# Estimates from a network trained on simulations for possibly hypothetical materials (not simulated directly)

Within ML-r2SCAN+rVV10, Ni(111) in contact with N-terminated ε-Fe2N-type Ta2N(−12−11) (remark: this method failed a lab check) is found to have an interfacial work of separation of 3.82 J/m^2. Within ML-r2SCAN+rVV10, Zn(0001) on HfO2(101) (tetragonal zirconia structure) (remark: this method failed a lab check) is found to have an interfacial work of separation of 0.57 J/m^2.